Machine-learning estimates, not calculations

monoclinic ZrO2 (P21/c, #14), migration of the titanium interstitial, net charge 0 | surrogate r2SCAN | migration barrier 2.58 eV
NiSi (Pnma), In migration by the vacancy mechanism, orthorhombic, on Si's site, paired with a vacancy of Si | ML-predicted r2SCAN | migration barrier 1.98 eV
4H-SiC (P63mc, #186), migration of the manganese interstitial, net charge 0 | estimated HSE06 | migration barrier 2.5 eV
alpha-quartz SiO2 (P3221, #154), silicon monovacancy next to tin incorporated on the silicon sublattice | estimated HSE06 | E_b (isolated defects minus complex) for Sn_Si^{×} + V_Si′ ⇌ (Sn_Si-V_Si)′ 2.68 eV
monoclinic HfO2, hafnium monovacancy next to aluminum incorporated on the hafnium sublattice | surrogate HSE06 (remark: shallow levels aren't counted) | (−/3−) thermodynamic transition level above the valence band edge 2.05 eV
wurtzite BeO (P63mc), Sr on Be's site next to a vacancy of O | ML-predicted HSE06 | E_b (isolated defects minus complex) for Sr_Be^{×} + V_O^{•} ⇌ (Sr_Be-V_O)^{•} 3.03 eV
AlN, arsenic incorporated on the nitrogen sublattice next to arsenic incorporated on the nitrogen sublattice | ML-estimated HSE06 (remark: shallow levels aren't counted) | (2+/+) thermodynamic transition level above the valence band edge 1.8 eV
bixbyite In2O3 (Ia-3, #206), sulfur incorporated on the oxygen sublattice next to calcium incorporated on the indium sublattice | ML-predicted HSE06 (remark: shallow levels aren't counted) | (+/−) thermodynamic transition level above the valence band edge 2.1 eV
GaN, oxygen interstitial next to scandium incorporated on the gallium sublattice | ML-HSE06 | E_b (isolated defects minus complex) for neutral defects 0.56 eV
tetragonal TiSrO3 (I4/mcm, #140), hafnium incorporated on the strontium sublattice next to hafnium incorporated on the strontium sublattice | ML-HSE06 | E_b (isolated defects minus complex) for Hf_Sr^{×} + Hf_Sr^{•} ⇌ (Hf_Sr-Hf_Sr)^{•} 0.11 eV
fluorite-type CaF2 (Fm-3m, #225), migration of the arsenic interstitial, singly positive | estimated HSE06 | migration barrier 1.11 eV
CuAu-type In0.5Ga0.5As, tungsten incorporated on the indium sublattice next to nitrogen incorporated on the arsenic sublattice, ordered arrangement of the alloy atoms | ML-estimated HSE06 | E_b (isolated defects minus complex) for N_As^{×} + W_In^{•} ⇌ (N_As-W_In)^{•} 0.26 eV
2H-MoS2 (P63/mmc), N on S's site next to interstitial Co | ML-HSE06 | E_b (isolated defects minus complex) for N_S′ + Co_i^{•} ⇌ (N_S-Co_i)^{×} 0.84 eV
2H-WSe2, strontium incorporated on the tungsten sublattice next to rhenium incorporated on the tungsten sublattice | surrogate HSE06 (remark: shallow levels aren't counted) | (+/0) thermodynamic transition level above the valence band edge 0.16 eV
InP (F-43m), C migration by the vacancy mechanism, zinc-blende, on P's site, paired with a vacancy of P, charge -2 | surrogate r2SCAN | migration barrier 2.08 eV
ZnTe (F-43m), Be on Zn's site next to Si on Zn's site | surrogate HSE06 | E_b (isolated defects minus complex) for Be_Zn^{×} + Si_Zn′′ ⇌ (Be_Zn-Si_Zn)′′ 0.13 eV
ZnO, phosphorus incorporated on the zinc sublattice next to carbon incorporated on the oxygen sublattice | ML-HSE06 | E_b (isolated defects minus complex) for neutral defects 2.53 eV
MgO, hafnium incorporated on the magnesium sublattice next to carbon incorporated on the oxygen sublattice | estimated HSE06 (remark: shallow levels aren't counted) | (4+/2+) thermodynamic transition level below the conduction band edge 5.18 eV
ordered Hf0.5Zr0.5O2 (Pc, #7), interstitial oxygen next to a hafnium monovacancy, ordered arrangement of the alloy atoms | surrogate HSE06 (remark: shallow levels aren't counted) | (0/−) thermodynamic transition level above the valence band edge 1.83 eV
diamond-cubic C (Fd-3m, #227), migration of the sulfur interstitial, doubly negative | ML-predicted r2SCAN | migration barrier 4.03 eV
Si, interstitial silicon next to a fluorine interstitial | ML-HSE06 (remark: shallow levels aren't counted) | (+/−) thermodynamic transition level above the valence band edge 0.96 eV
α-Al2O3 (R-3c), As on Al's site next to Li on Al's site | ML-HSE06 | E_b (isolated defects minus complex) for neutral defects 7.07 eV
bixbyite Sc2O3 (Ia-3, #206), migration of the arsenic interstitial, net charge +5 | ML-estimated r2SCAN | migration barrier 2.14 eV
α-quartz GeO2 (P3121, #152), migration of the selenium interstitial, doubly positive | estimated r2SCAN | migration barrier 1.05 eV